These calculated values have been blurred a little, so none is exact.

The approximate DFT-HSE06 result for the energy of the highest-lying transition state in which the impurity atom moves of diffusion of O-site F via O vacancies in bixbyite In2O3 (Ia-3, q = +1) (remark: r2SCAN's barrier changed by -0.48 eV from the smaller supercell to the larger, so it may not be converged in the cell's size; The final single points moved r2SCAN's barrier by +0.17 eV, so it depends on the k-points, or on which electronic state a run finds; At the lowest form or the saddle a carrier is only weakly bound, and spreads over much of the supercell) is about 1.3 eV.
Approximate DFT-r2SCAN puts the grain-boundary segregation free energy ΔG_seg for palladium in hexagonal close-packed cobalt at 800 K at about -0.1 eV.
The approximate r2SCAN+rVV10 with HSE06 band edges number for the barrier height for holes going from PtSe2 to HfSe3 of a bilayer with HfSe3 on top of PtSe2 (remark: this method failed a lab check: barrier for holes) is 0.5 eV.
In approximate r2SCAN (Ansatz, unrelaxed, spin orbit: False), the energy of segregation from the bulk associated with interstitial Sn in the amorphous film of an a-Ti0.50Si0.50/Si contact (site 2, 3 Ti and 6 Si neighbors, sample 1) is about 5.55 eV.
Estimated lowest obtained energy ΔE_min at 3.56 Å defect spacing and charge -1, measured from the closest-pair configuration for Mg substituting for Ti paired with F substituting for O in rutile TiO2 (remark: sensitive to the host's soft mode) (approximate DFT-r2SCAN): about 0.30 eV.
Approximate DFT-r2SCAN diffusion activation energy for diffusion of Rh-site Ti via Rh vacancies in fcc Rh (Fm-3m): about 3.6 eV.
The table lists the approximate PBE0 transition level (4+/3+) above Ev for N on O's site next to Sc on Hf's site in HfO2 (Pca21) (remark: the host may rearrange around N_O–Sc_Hf(+4); N_O–Sc_Hf(+4) may not be converged) as 1.3 eV.
The approximate r2SCAN+rVV10 with HSE06 band edges result for the p-type Schottky barrier of Pm-3m LaPb3(100) on I-42m Zr3GeO8(001) (remark: this method failed a lab check: a barrier's change between two metals on one substrate) is 3.02 eV.
The approximate DFT-HSE06 number for the complex binding energy (F_O^{•} + Sr_Hf′′ ⇌ (F_O–Sr_Hf)′, energy cost of separating the pair) of Sr substituting for Hf paired with F substituting for O in monoclinic HfO2 (P2_1/c) is 0.71 eV.
